Values estimated by a neural network for possibly hypothetical materials (not first-principles results):

When HoRuSi<sub>4</sub> (space group Pbam, no. 55) is calculated with ML-r2SCAN meta-GGA, the reflectance (650 nm) is 49 %. When Zr<sub>4</sub>ZnAg<sub>3</sub>Pt<sub>6</sub> (space group P2/m, no. 10) is calculated with ML-r2SCAN meta-GGA, the reflectance (650 nm) is 51 %. We ran ML-r2SCAN meta-GGA on Y<sub>3</sub>Pt<sub>7</sub>Ge<sub>2</sub> (space group Cmmm, no. 65) and found that its reflectance (650 nm) is 55 %. We ran ML-r2SCAN+rVV10 on La<sub>6</sub>ZrCu (space group Amm2, no. 38) and found that its reflectance (650 nm) is 69 %. When Ca<sub>6</sub>AuSi<sub>2</sub> (space group P4<sub>2</sub>/mnm, no. 136) is calculated with ML-r2SCAN meta-GGA, the reflectance (650 nm) is 48 %. When InZr<sub>5</sub>Au<sub>6</sub> (space group Immm, no. 71) is calculated with ML-r2SCAN meta-GGA, the reflectance (650 nm) is 54 %. We ran ML-r2SCAN meta-GGA on TiLaP₂ (space group R-3m) and found that its reflectance (650 nm) is 41 %. We ran ML-r2SCAN meta-GGA on LuIn<sub>3</sub> (space group Pm-3m, no. 221) and found that its reflectance (650 nm) is 74 %. We ran ML-r2SCAN meta-GGA on La<sub>2</sub>Rh<sub>4</sub>SiSn<sub>3</sub> (space group P-4m2, no. 115) and found that its reflectance (650 nm) is 50 %. When CaLaPd<sub>5</sub>Sn<sub>2</sub> (space group P4/mmm, no. 123) is calculated with ML-r2SCAN meta-GGA, the reflectance (650 nm) is 54 %. When SrScPt<sub>2</sub>Al (space group I-4m2, no. 119) is calculated with ML-r2SCAN meta-GGA, the reflectance (650 nm) is 50 %. We ran ML-r2SCAN meta-GGA on Zr<sub>4</sub>Al<sub>9</sub>Zn<sub>2</sub>Ga<sub>9</sub> (space group Pmm2, no. 25) and found that its reflectance (650 nm) is 62 %.